Properties predicted by machine learning.

film of CaZnF4 (001) on zinc oxide (10-10) by ML-r²SCAN+rVV10 with HSE06 band edges -> valence-band edge of the film above that of the substrate -2.9 eV